Estimated by a model fitted to DFT

Crystal & Space group & System & Theory & Remark & Result \\
\hline
α-quartz SiO2 & P3221 & C on Si's site next to Y on Si's site & surrogate HSE06 hybrid DFT & shallow levels aren't counted & (0/-) acceptor level above the valence band 2.38 eV \\
monoclinic hafnium oxide & #14 & Mg$_{Hf}$-Ag$_{Hf}$ associate & ML-HSE06 hybrid DFT & shallow levels aren't counted & (-/2-) double acceptor level above the valence band 1.65 eV \\
IGZO & #10 & O$_{i}$-Sc$_{Zn}$ associate, ordered alloy & surrogate HSE06 hybrid DFT & shallow levels aren't counted & (+/-) transition level above the valence band 2.14 eV \\
A-lanthanum oxide & - & Fe$_{i}$-C$_{La}$ associate & ML-estimated HSE06 hybrid DFT & shallow levels aren't counted & (-/3-) transition level above the valence band 3.94 eV \\
beta-silicon nitride & - & Be$_{Si}$-Al$_{Si}$ associate & surrogate HSE06 hybrid DFT & shallow levels aren't counted & (0/-) acceptor level above the valence band 0.58 eV \\
aluminum nitride & - & v$_{Al}$-v$_{Al}$ associate & ML-estimated HSE06 hybrid DFT & shallow levels aren't counted & (2-/3-) triple acceptor level above the valence band 3.07 eV \\
silicon & - & Cr$_{i}$-Co$_{i}$ associate & ML-estimated HSE06 hybrid DFT & shallow levels aren't counted & (+/0) donor level above the valence band 1.14 eV \\
hafnium silicate & #141 & Mg$_{Hf}$-Cd$_{Hf}$ associate & estimated HSE06 hybrid DFT & shallow levels aren't counted & (0/-) acceptor level above the valence band 0.81 eV \\
zinc-blende InP & F-43m & Na on In's site next to Se on P's site & estimated HSE06 hybrid DFT & shallow levels aren't counted & (0/-) acceptor level above the valence band 0.12 eV \\
cubic yttrium oxide & - & Na$_{i}$-Se$_{O}$ associate & estimated HSE06 hybrid DFT & shallow levels aren't counted & (5+/4+) transition level above the valence band 0.16 eV \\
m-zirconia & - & N$_{O}$-Ba$_{Zr}$ associate & surrogate HSE06 hybrid DFT & shallow levels aren't counted & (3+/2+) triple donor level above the valence band 1.51 eV \\
2H-MoS2 & P63/mmc & Ga on S's site next to O on S's site & estimated HSE06 hybrid DFT & shallow levels aren't counted & (0/-) acceptor level above the valence band 0.78 eV \\
ceria (CeO2) & Fm-3m & P on O's site next to Sc on Ce's site & ML-HSE06 hybrid DFT & shallow levels aren't counted & (2+/0) transition level above the valence band 2.22 eV \\
theta-alumina & #12 & N$_{O}$-Ge$_{Al}$ associate & ML-predicted HSE06 hybrid DFT & shallow levels aren't counted & (0/2-) transition level above the valence band 6.1 eV \\
Cu2O & Pn-3m & F on O's site next to La on Cu's site & estimated HSE06 hybrid DFT & shallow levels aren't counted & (0/-) acceptor level above the valence band 2 eV \\
4H-silicon carbide & - & Cl$_{i}$-Zn$_{C}$ associate & ML-estimated HSE06 hybrid DFT & shallow levels aren't counted & (2+/+) double donor level above the valence band 0.24 eV \\
ordered Hf$_{0.5}$Zr$_{0.5}$O$_2$ & #7 & Ti$_{Zr}$-Ga$_{O}$ associate, ordered alloy & surrogate HSE06 hybrid DFT & shallow levels aren't counted & (0/-) acceptor level above the valence band 3.19 eV \\
beta-gallium oxide & #12 & F$_{i}$-Se$_{O}$ associate & ML-predicted HSE06 hybrid DFT & shallow levels aren't counted & (3+/+) transition level above the valence band 1.11 eV \\
gallium nitride & - & H$_{i}$-Cl$_{i}$ associate & ML-predicted HSE06 hybrid DFT & shallow levels aren't counted & (+/0) donor level above the valence band 1.83 eV \\
ZnTe & F-43m & C on Te's site next to Mg on Zn's site & ML-predicted HSE06 hybrid DFT & shallow levels aren't counted & (0/2-) transition level above the valence band 0.39 eV \\
2H-tungsten diselenide & - & P$_{Se}$-Fe$_{W}$ associate & ML-estimated HSE06 hybrid DFT & shallow levels aren't counted & (0/-) acceptor level above the valence band 0.32 eV \\
hexagonal germanium dioxide & - & Y$_{Ge}$-Sc$_{Ge}$ associate & ML-estimated HSE06 hybrid DFT & shallow levels aren't counted & (+/0) donor level above the valence band 1.62 eV \\
h-BN & P63/mmc & O on N's site next to interstitial Ni & estimated HSE06 hybrid DFT & shallow levels aren't counted & (2+/+) double donor level above the valence band 0.47 eV \\
gallium arsenide & - & Be$_{i}$-As$_{Ga}$ associate & ML-predicted HSE06 hybrid DFT & shallow levels aren't counted & (2+/0) transition level above the valence band 0.88 eV \\